# Neural-network predictions for possibly hypothetical materials (not calculations)

| crystal | symmetry | functional | remark | highest-frequency Γ mode without LO–TO splitting [cm⁻¹] |
|---|---|---|---|---|
| CaLa₂ZrO₆ | No. 148 | ML-r²SCAN | without LO-TO splitting | 666 |